Estimates for ideal, clean interfaces

ML-r2SCAN+rVV10 run on orthorhombic IrGe(101) on a cubic InP(111)B substrate (remark: this method failed a lab check: work of separation) finished: work of separation W_sep = 2.2 J/m^2
ML-r2SCAN+rVV10 run on cubic Co2MnGa(110) on a trigonal Se(10-10) substrate (remark: this method failed a lab check: work of separation) finished: work of separation W_sep = 2.04 J/m^2
ML-r2SCAN+rVV10 run on hexagonal TiB2(10-12) on a hexagonal LaGa2(0001) substrate finished: work of separation W_sep = 2.9 J/m^2
ML-r2SCAN+rVV10 run on Pnnm Pd2B(010) on P-6m2 TaN(11-20) finished: work of separation W_sep = 2.88 J/m^2